Estimates for ideal, clean interfaces

1. Ti₂InN (0001) on a ScF₃ (110) substrate: estimated r²SCAN+rVV10 (remark: this method failed a lab check: work of separation) work of separation (WoS) 1.2 J m⁻²
2. SrIn₂P₂ (10-10) on a cubic CdS (110) substrate: estimated r²SCAN+rVV10 work of separation (WoS) 0.73 J m⁻²